Please note that all values here are machine-learned estimates of the indicated method's results, not actual calculations or measurements. Some random noise has been added.

Going by ML-estimated r2SCAN+rVV10, the relaxed film-substrate work of separation for a layer of CuAu(101) on a substrate of FeB-type TiSi(210) with an amount of N equivalent to 1/3 ML sandwiched between them (remark: this method has passed no lab check, and failed one on pairs that react) should be 1.87 J/m2.
Checked the ML-estimated r2SCAN film-substrate work of separation (including relaxation, with the impurity remaining on the surface where it is more stable) for the interface between CuZn(110) and Co2Si-type Ni2Si(210) containing H at a coverage of 0.50 ML (remark: not checked against measurements) and got 1.71 J/m².
Within ML-estimated r2SCAN, the relaxed separation energy per unit area for Ti(0001) on VSi-ended V3Si(001) (A15 structure) with a sheet density of 3.7e14 F atoms per cm² between them (remark: not checked against measurements) comes to about 2.7 J/m².
In the ML-estimated r2SCAN description of V(110) on Zr-ended Zr2SnC(0001) (211 MAX structure) with 11.2 atoms of Ti per square nanometre between them (remark: not checked against measurements), the relaxed interfacial work of separation is 3.2 J/m².
Going by ML-estimated r2SCAN+rVV10, the separation energy per unit area (after relaxation, impurity kept on the side that minimizes the energy) for WO2(111) (tugarinovite structure) coated with Ag(001), with Mg at an areal density of 9.1 nm^-2 at the boundary (remark: this method has passed no lab check, and failed one on pairs that react) should be 1.8 J/m².
When the Rh(111)/Ga2O3(100) (β-gallia structure) stack with a sheet density of 1.0e15 Si atoms per cm² between the layers (remark: this method failed a lab check: a work of adhesion's change between two substrates) is treated with ML-estimated r2SCAN+rVV10, the relaxed adhesion energy (work per area to split the interface, minimized over which surface keeps the impurity) is about 0.4 J/m2.
The predicted interfacial work of separation (both surfaces relaxed, impurity retained by the one that binds it more strongly) for Ti-ended Mn5Si3-type Ti5Si3(10-11) covered first with an amount of F equivalent to 0.72 ML and then with TiAl(101) (remark: not checked against measurements), using ML-estimated r2SCAN, is 0.9 J/m2.
Method: ML-estimated r2SCAN+rVV10; property: relaxed adhesion energy (work per area to split the interface, minimized over which surface keeps the impurity); structure: Ga(010) on WSi-ended W5Si3-type W5Si3(110) with 7.0e14 atoms/cm² of S where the two meet (remark: this method has passed no lab check, and failed one on pairs that react); value: about 1.2 J/m².
In ML-estimated r2SCAN, the work of separation (relaxed, with the impurity staying on whichever surface gives the lower energy) associated with the Ag(111)/W-ended WC(0001) (tungsten carbide structure) stack with C at a dose of 5.9e14 cm^-2 between the layers (remark: not checked against measurements) is 2.19 J/m².
Note on the Ce(111)/rock salt-type ZrC(001) interface with 9.0 atoms of Zr per square nanometre (remark: this method has passed no lab check, and failed one on pairs that react): relaxed adhesion energy (work per area to split the interface, minimized over which surface keeps the impurity) with ML-estimated r2SCAN+rVV10 is 2.17 J/m².
The ML-estimated r2SCAN+rVV10 value of the relaxed separation work for Sn(100)/calcium hexaboride-type YB6(111) with S at 0.42 monolayer coverage between film and substrate (remark: this method has passed no lab check, and failed one on pairs that react) is about 0.3 J/m2.
Q: What is the ML-estimated r2SCAN work of adhesion (energy per area to part the interface into relaxed surfaces, leaving the impurity where the energy is lower) for Tl(0001) in contact with Fe2P-type Pd2Si(0001) across an interface containing F at a coverage of 0.38 ML (remark: not checked against measurements)? A: 1.12 J/m².
With the ML-estimated r2SCAN+rVV10 functional, the relaxed interfacial work of separation for an interface holding 0.44 ML of Mn between TiN(001) and WB(112) (α-MoB structure) (remark: this method has passed no lab check, and failed one on pairs that react) works out to 3.7 J/m2.
Question: For the interface between Co(0001) and Sn-ended SrSnO3(010) (orthorhombic perovskite structure) containing Zr at a dose of 1.3e15 cm^-2 (remark: this method failed a lab check: a work of adhesion's change between two substrates), what is the work of separation in ML-estimated r2SCAN+rVV10? Answer: about 4.55 J/m2.
Using ML-estimated r2SCAN+rVV10, we find that the relaxed interfacial work of separation for the Re(0001)/MgO(110) (rock salt structure) boundary decorated with C at 10.3 atoms per nm² (remark: this method failed a lab check: a work of adhesion's change between two substrates) is 2.3 J/m2.
The ML-estimated r2SCAN+rVV10 relaxed work of adhesion for the Sr(001)/CrB-type YSi(010) junction incorporating 2.4 atoms/nm² of F (remark: this method has passed no lab check, and failed one on pairs that react) is about 1.0 J/m2.
The relaxed work of separation for Ir(111) on wolframite-type MgWO4(010) with H at an areal density of 10.2 nm^-2 between them (remark: this method failed a lab check: a work of adhesion's change between two substrates), according to ML-estimated r2SCAN+rVV10, is 0.4 J/m².
This section concerns the Cu(111)/Fe2P-type Pd2Si(10-11) interface with S at an areal density of 5.9 nm^-2 (remark: this method has passed no lab check, and failed one on pairs that react), whose relaxed adhesion energy (work per area to split the interface, minimized over which surface keeps the impurity) in ML-estimated r2SCAN+rVV10 is 1.3 J/m².
